compound; space group; theory; estimated band gap Eg [eV]
SnW2O4; I41/amd, No. 141; ML-r2SCAN+U; 1.4
TaPd5; Cmmm, No. 65; ML-r²SCAN; 0.0
La2AuSi3; Fmmm, No. 69; ML-r²SCAN; 0.0
Ni2SnTe; P-6m2, No. 187; ML-r²SCAN; 0.0
InPd3Se2; Fm-3m; ML-r²SCAN; 0.0
Sr2Ca6Rh; Fm-3m, No. 225; ML-r²SCAN; 0.0
Cu3O2(SeO4); P21, No. 4; ML-r2SCAN+U; 1.3
Hf2Se; P63/mmc, No. 194; ML-r²SCAN; 0.0